| formula | symmetry | theory | predicted energy gap [eV] |
|---|---|---|---|
| MgHg₃Te₄ | P4̄3m | ML-G0W0 with spin-orbit coupling | 0.6 |